Surrogate-model predictions

With ML-estimated r2SCAN+rVV10, we obtain for YSF (0001) (P63/mmc) on top of BiPO4 (0001) (P3121) an interfacial work of separation of 1.25 J/m².
Calculations on Pnma NiGe(011) on Pnma Ca2SiO4(110) with ML-estimated r2SCAN+rVV10 (remark: this method failed a lab check: work of separation) yield an interfacial work of separation of 0.76 J/m².
With ML-estimated r2SCAN+rVV10, we obtain for Co (0001) on a HfO2 (100) (polar orthorhombic hafnia structure) substrate (remark: this method failed a lab check: a work of adhesion's change between two substrates) an interfacial work of separation of 1.44 J/m².
With ML-estimated r2SCAN+rVV10, we obtain for ZnS (100) (F-43m) on top of Ca3Ti2O7 (100) (Cmc21) an interfacial work of separation of 1.21 J/m².
Calculations on P63/mcm Y5Ge3(10-10) on Pnma YF3(010) with ML-estimated r2SCAN+rVV10 (remark: this method failed a lab check: work of separation) yield an interfacial work of separation of 1.16 J/m².
With ML-estimated r2SCAN+rVV10, we obtain for Mo (110) (Im-3m) on top of CaBr2 (110) (Pnnm) (remark: this method failed a lab check: work of separation) an interfacial work of separation of 0.64 J/m².
With ML-estimated r2SCAN+rVV10, we obtain for P6/mmm TiB2(0001) on R-3 CaPtF6(01-12) (remark: this method failed a lab check: work of separation) an interfacial work of separation of 6.44 J/m².
Calculations on W (100) (Pm-3n) on top of LaCd (100) (Pm-3m) with ML-estimated r2SCAN+rVV10 yield an interfacial work of separation of 3.17 J/m².
Calculations on Ti2O3 (11-20) (R-3c) on top of TbHg (111) (Pm-3m) with ML-estimated r2SCAN+rVV10 yield an interfacial work of separation of 2.3 J/m².
Calculations on BaS (100) (Fm-3m) on top of SnSe2 (0001) (P-3m1) with ML-estimated r2SCAN+rVV10 yield an interfacial work of separation of 0.41 J/m².
With ML-estimated r2SCAN+rVV10, we obtain for Sr2Si (001) (Pnma) on top of SiO2 (101) (P41212) an interfacial work of separation of 2.89 J/m².
With ML-estimated r2SCAN+rVV10, we obtain for CoPt (101) (P4/mmm) on top of BaWO4 (101) (I41/a) (remark: this method failed a lab check: work of separation) an interfacial work of separation of 0.53 J/m².
With ML-estimated r2SCAN+rVV10, we obtain for Ag3Sn (100) (Pmmn) on top of TiSi2 (111) (Fddd) an interfacial work of separation of 1.38 J/m².
Calculations on Fe (100) (Im-3m) on top of NbN (100) (Fm-3m) with ML-estimated r2SCAN+rVV10 yield an interfacial work of separation of 2.89 J/m².
Calculations on NiAl (110) (Pm-3m) on top of BiSe2 (10-1) (C2/m) with ML-estimated r2SCAN+rVV10 (remark: this method failed a lab check: work of separation) yield an interfacial work of separation of 1.53 J/m².
Calculations on LaAlO3 (10-14) (R-3c) on top of OsAs2 (010) (Pnnm) with ML-estimated r2SCAN+rVV10 yield an interfacial work of separation of 0.92 J/m².